# Approximate values from a learned model for real and hypothetical materials (not calculations)

compound & symmetry & case & functional & remark & result \\
\hline
Sn$_2$MnTi$_6$ & #189 & neutral Mn vacancy (V$_{\mathrm{Mn}}$), μ_Mn at the Mn-rich limit & ML-r2SCAN meta-GGA & - & formation energy 1.84 eV \\
Ni5O4(O2) & R-3m & - & ML-GW (G0W0@r2SCAN) & - & estimated band gap 0.86 eV \\
Cu3Au(111) on LaScO3(100) (orthorhombic perovskite structure) & - & - & ML-r2SCAN+rVV10 & this method failed a lab check & work of separation 1.12 J/m² \\
In$_2$Ge$_3$N$_4$ (10$\bar{1}$) surface & #12 & - & ML-r2SCAN meta-GGA & - & surface energy 0.47 J/m2 \\
K3(B2H7)(BH4)2 & P21212 & - & ML-r2SCAN meta-GGA & - & bulk modulus 12.4 GPa \\
BZr$_5$Te$_4$N$_2$ (10$\bar{1}$4) surface & #164 & - & an ML model of the study of adsorption in HSE06 (starting from r2SCAN's structures) & - & adsorption energy of Cl by HSE06 -1.87 eV \\
YTeF & R-3m & - & ML-HSE06 hybrid DFT & - & estimated band gap 1.79 eV \\
Cu8Mg7SnO16 & P-1 & - & ML-r2SCAN+U & - & shear modulus 71 GPa \\
Zn$_2$SbN$_3$ (112) surface & #92 & - & ML-r2SCAN meta-GGA & - & ionization potential 5.40 eV \\
InTa/a-HfO$_2$ stack, with 4.5 interfacial O atoms per nm² & - & - & ML-r2SCAN meta-GGA & a learned potential made the glass; this method failed a lab check & effective work function 4.30 eV \\
Zn$_2$Si$_2$GeO$_8$ & #1 & - & ML-DD-r2SCANH with spin-orbit coupling & - & estimated band gap 7.36 eV \\
Sr$_{0.5}$Ca$_{0.5}$Hf$_{0.5}$Sn$_{0.5}$O$_3$/LaAl$_x$In$_{1-x}$O$_3$ (x = 0.75) interface, coherently strained to (001)-oriented La$_{0.5}$Bi$_{0.5}$In$_{0.5}$Y$_{0.5}$O$_3$ & - & - & an ML model of a dielectric-dependent hybrid+SOC & this method failed a lab check & electron barrier from the first layer into the second -0.09 eV \\
glassy Si$_{25.3}$B$_{13.6}$O$_{41.6}$N$_{19.6}$ & - & - & ML-r2SCAN meta-GGA & a learned potential made the glass & static dielectric constant 4.65 \\
Zr$_2$Cl & #164 & - & ML-r2SCAN meta-GGA & - & estimated band gap 0.00 eV \\
MoCrF$_7$ & #63 & - & ML-r2SCAN+U & - & electron effective mass 3.9 m_e \\
InCs$_3$O$_3$ (130) surface & #12 & - & ML-r2SCAN meta-GGA & - & ionization potential 2.72 eV \\